ML estimates:

orthorhombic PrGaO<sub>3</sub>, (1 0 0) face | ML-r²SCAN (remark: 4f levels left out) | VBM depth below vacuum 6.38 eV
glassy Si<sub>0.92</sub>Al<sub>0.08</sub>O<sub>1.149</sub>N<sub>0.541</sub> | ML-r²SCAN (remark: a learned potential made the glass) | static relative permittivity 5.50
K3Ta2AsS11 in Cc | ML-r²SCAN | ε<sub>∞</sub> (r2SCAN) 4.84
Cs<sub>8</sub>La<sub>6</sub>YScS<sub>16</sub> in P2<sub>1</sub>/c | ML-r²SCAN+rVV10 | effective hole mass 1.67 m0
InSe in Fm-3m, neutral Se vacancy, Se-rich | ML-r²SCAN | defect formation enthalpy ΔH<sub>f</sub> 1.34 eV
MgIr<sub>2</sub>Zn<sub>3</sub> in Cmcm, (0 1 0) face | ML-r²SCAN | E<sub>vac</sub> − E<sub>F</sub> 4.12 eV
a-SiO<sub>2</sub>/a-HfO<sub>2</sub> interface with Bi–Ga oxide interlayer (cation ratio 75:25) | ML-r²SCAN (remark: a learned potential made the glass; this method failed a lab check; the HfO2 is largely crystalline) | threshold voltage shift ΔV<sub>th</sub> -0.571 V
Cr<sub>3</sub>SnS<sub>8</sub> in C2 | ML-r²SCAN+rVV10 | plasma frequency 1.02 eV